Rough figures, taken from calculations and perturbed at random

approximate HSE06 predicts that the complex formed by H at an interstitial site and substitutional Ba on the Hf site in monoclinic HfO2 (No. 14) has a binding energy (positive if they attract) (Ba_Hf(-2) + H_i(+1) → Ba_Hf–H_i(-1)) of 0.51 eV.